Machine-learning estimates, not calculations

Within ML-predicted r2SCAN+rVV10, a Ce(001) coating on Ga-ended 211 MAX-structured Ti2GaC(0001) (remark: this method has passed no lab check, and failed one on pairs that react) is found to have a reversible work per unit area to separate the interface into two free surfaces of 2.8 J m-2.
a Sr(001) coating on BaO-ended cubic perovskite-structured BaSnO3(001) was studied in ML-predicted r2SCAN+rVV10 (remark: this method failed a lab check: a work of adhesion's change between two substrates), where its reversible work per unit area to separate the interface into two free surfaces equals 0.9 J m-2.
Within ML-predicted r2SCAN+rVV10, P2/c LuTaO4(010) on I41/a CaWO4(112) is found to have a work per unit area to separate the interface into two free surfaces of 1.1 J m-2.
Ac(110) on a ZnSnP2(110) substrate was studied in ML-predicted r2SCAN+rVV10 (remark: this method failed a lab check: work of separation), where its work per unit area to separate the interface into two free surfaces equals 2.3 J m-2.
Ti5Se4(110) on a HoTl(111) substrate was studied in ML-predicted r2SCAN+rVV10, where its work per unit area to separate the interface into two free surfaces equals 1.4 J m-2.
Within ML-predicted r2SCAN+rVV10, R3m BaTiO3(11-20) on C2/m HgCdO2(100) is found to have a work per unit area to separate the interface into two free surfaces of 1 J m-2.
Within ML-predicted r2SCAN+rVV10, Ni3S2(10-11) on an In(101) substrate is found to have a work per unit area to separate the interface into two free surfaces of 1.1 J m-2.
Au(110) on an IrO2(110) substrate was studied in ML-predicted r2SCAN+rVV10, where its work per unit area to separate the interface into two free surfaces equals 1.6 J m-2.
Within ML-predicted r2SCAN+rVV10, TiSi2(010) [Fddd] on an AlF3(10-11) substrate (remark: this method failed a lab check: work of separation) is found to have a work per unit area to separate the interface into two free surfaces of 0.9 J m-2.
Y2C(0001) on a Gd2BiO2(103) substrate was studied in ML-predicted r2SCAN+rVV10, where its work per unit area to separate the interface into two free surfaces equals 2.1 J m-2.
ZnP2(001) on a CaO(100) substrate was studied in ML-predicted r2SCAN+rVV10, where its work per unit area to separate the interface into two free surfaces equals 0.7 J m-2.
KYS2(0001) on an YF3(101) substrate was studied in ML-predicted r2SCAN+rVV10, where its work per unit area to separate the interface into two free surfaces equals 0.3 J m-2.